# Values estimated by a neural network for possibly hypothetical materials (not simulated directly)

CaCuLuS3 [P21/m]
functional: ML-HSE06 hybrid DFT
predicted bandgap energy: 1.62 eV

Al4Sn5Te4Se2 [Pm-3m], (110) surface plane
functional: ML-r2SCAN meta-GGA
Ead of H using r²SCAN: -0.18 eV

amorphous Zr38Al32Hf17Si13 oxide
functional: ML-r2SCAN meta-GGA
remark: a learned potential made the glass
DC dielectric constant: 14.8

ML WSe2 supported on Ca2N
functional: ML-r²SCAN+rVV10 with HSE06 band edges
remark: this method failed a lab check
electron barrier height: 0.58 eV

Rb2LiAgF6 [P-3m1]
functional: ML-r2SCAN meta-GGA
effective mass of holes: 16.5 m0

SrCo3Al2 [P6/mmm]
functional: ML-r2SCAN meta-GGA
unscreened plasma frequency: 3.25 eV

In0.125Al0.25Ga0.625N/Mg0.375Cd0.125Zn0.5O interface, strained to GaN (0001)
functional: ML-HSE06 with spin–orbit coupling
remark: this method failed a lab check
Ev(first layer) - Ev(second layer): 0.18 eV

MnC2 [P6_3/mmc], (20-21) surface plane
functional: ML-r2SCAN meta-GGA
E_vac − EF: 4.28 eV

Sc2O2Se [P6_3/mmc], (11-20) surface plane, from the bulk band edges
functional: ML-HSE06 hybrid DFT
E_vac − E_VBM: 4.52 eV

V2FeIr [I222]
functional: ML-r2SCAN meta-GGA
predicted bandgap energy: 0.00 eV

amorphous Ga6Ge15Te66Se13
functional: an ML model of a learned potential
density: 5.23 g/cm³

amorphous SiO2/HfO2 with an oxide layer of 75% B and 25% Te
functional: ML-r2SCAN meta-GGA
remark: a learned potential made the glass; this method failed a lab check; the HfO2 is largely crystalline
Vth change: -0.567 V

SrZrO3/KNbO3 interface, strained to SrSnO3 (001)
functional: an ML model of a dielectric-dependent hybrid with spin–orbit coupling
remark: this method failed a lab check
Ev(first layer) - Ev(second layer): -0.62 eV

nickel pernitride [Cmcm]
functional: ML-r2SCAN meta-GGA
formation energy per atom: 0.25 eV atom⁻¹

ScBiTe3 [R3m]
functional: ML-r2SCAN meta-GGA
electronic dielectric permittivity εel (r2SCAN meta-GGA): 15.0

Hf5Si3 on a 4H-SiC(0001) substrate
functional: ML-r2SCAN meta-GGA
interfacial energy: 1.81 J/m^2